Ra₂P₂S₆ (space group #164) was studied in ML-r2SCAN and r2SCAN+rVV10, where its maximum polar-mode LO frequency ωLO equals 627 cm^-1. SrO₅ (space group #11) was studied in ML-optB86b-vdW, where its atomic volume equals 14.8 Å³/atom. Within ML-DFT (r2SCAN), InZr₅ (space group #189) is found to have a mean imaginary part of the interband dielectric function from 800 to 2500 nm of 53.0. Within ML-DFT (r2SCAN), LaMg2Pd3 (space group P6/mmm) is found to have a σ_abs/V for a small spherical nanoparticle in water at λ = 400–700 nm of 24.2 μm²/μm³. AlPd₂RhCa (space group #123) was studied in ML-DFT (r2SCAN), where its lightness (L*) equals 81.2. Cu₂Si₂Ge₂Se₃S₄ (space group #2) was studied in ML-DFT (r2SCAN), where its vibrational Helmholtz free energy at 1000 K equals -372 meV/atom. Within ML-DFT (r2SCAN), Cu₂Au₄AgCa (space group #166) is found to have a mean imaginary part of the interband dielectric function from 800 to 2500 nm of 41.2. Within ML-r2SCAN and r2SCAN+rVV10, SiOCl₂ (space group #2) is found to have a normal-incidence reflectivity from ε∞ of 0.0485. Within ML-r2SCAN+rVV10, Mo₂YLa₃ (space group #71) is found to have a minimum plasma frequency of 2.38 eV. Within ML-DFT (r2SCAN), Ga₃ZnY (space group #107) is found to have a R at λ = 650 nm of 62.8 %. C2H5N3NaO4AsS (space group P-1) was studied in ML-r2SCAN+rVV10, where its pressure coefficient of the band gap dE_g/dP equals -92 meV/GPa. Ni₄Rh₂Ca₃ (space group #38) was studied in ML-DFT (r2SCAN), where its ρ equals 6.06 g cm⁻³. PSeS (space group #12) was studied in ML-r2SCAN+rVV10, where its C33 equals 39 GPa. Within ML-DFT (r2SCAN), OsReNb₂ (space group #225) is found to have an ε2^inter(1.25 eV) of 26.7. Fe₁₀Ge₇ (space group #162) was studied in ML-DFT (r2SCAN), where its electronic density of states N(EF) with SO coupling equals 0.498 per eV per atom. Within ML-r2SCAN+rVV10, KNa2Sn2GeBr9 (space group P21) is found to have a mh* along c of 0.85 mₑ. Within ML-DFT (r2SCAN), InPt₆Cu (space group #187) is found to have an electron spin polarisation at εF of -8 %. La₂CuSi₄Ir₂Pt (space group #71) was studied in ML-DFT (r2SCAN), where its B equals 148 GPa. Within ML-DFT (r2SCAN), HfLaPt4Zn2 (space group P4/mmm) is found to have a minimum plasma frequency of 3.28 eV. Mn₂In₂O₇ (space group #70) was studied in ML-hybrid DFT (HSE06), where its electronic contribution to the polarizability equals 17.7 Å³ per formula unit. Within ML-DFT (r2SCAN), Al2V8GaC2N2 (space group R-3m) is found to have a hyperbolic window width of 0.000 eV. Within ML-DFT (r2SCAN), Ti4CuZn (space group P4/mmm) is found to have a C33 of 152 GPa. Within ML-r2SCAN shifted to the HSE06 gap, Rb2GeB4O9 (space group P21) is found to have a direct absorption coefficient at 589 nm of 0.0 per μm. Al₃CuHf₂ (space group #194) was studied in ML-DFT (r2SCAN), where its cohesive energy including spin-orbit coupling equals 4.94 eV per atom.